Learned estimates of DFT results for real and hypothetical materials:

Calculations on melt-quenched amorphous Si0.49Ta0.27La0.24O1.392N0.416 with an ML model of a learned potential yield a volumetric mass density of 5.18 g/cm3.
Calculations on amorphous Ge35Mg33Ta32 oxynitride with 23% N with an ML model of a learned potential yield a volumetric mass density of 5.33 g/cm3.
With an ML model of a learned potential, we obtain for melt-quenched amorphous 32.4Y2O3·52.9SiO2·14.7Al2O3 a volumetric mass density of 3.80 g/cm3.
Calculations on amorphous Si83Sc17 oxide with an ML model of a learned potential yield a volumetric mass density of 2.35 g/cm3.
With an ML model of a learned potential, we obtain for melt-quenched amorphous 49.3La2O3·50.7SiO2 a volumetric mass density of 5.20 g/cm3.
Calculations on amorphous Si67Ti33 oxide with an ML model of a learned potential yield a volumetric mass density of 2.59 g/cm3.
With an ML model of a learned potential, we obtain for amorphous As52La39Al5Y4 oxynitride with 15% N a volumetric mass density of 5.08 g/cm3.
Calculations on melt-quenched amorphous 43.7Ta2O5·34.8Al2O3·21.4SiO2 with an ML model of a learned potential yield a volumetric mass density of 5.11 g/cm3.